Calculated results with some random noise added

crystal	symmetry	system	theory	remark	result
monoclinic HfO2	P2_1/c, #14	barium–strontium defect pair (Ba_Hf–Sr_Hf)	approximate HSE06 hybrid DFT	the host may rearrange around Ba_Hf–Sr_Hf(0)	(0/2-) charge transition level above the VBM 2.31 eV
alpha-Al2O3	-	carbon–lanthanum defect pair (C_Al–La_Al)	approximate HSE06 hybrid DFT	C_Al–La_Al(-3) has rearranged away from the named sites; C_Al–La_Al(-4) has rearranged away from the named sites; the host may rearrange around C_Al–La_Al(-4); C_Al–La_Al(-4) may not be converged	(3-/4-) charge transition level above the VBM 6.32 eV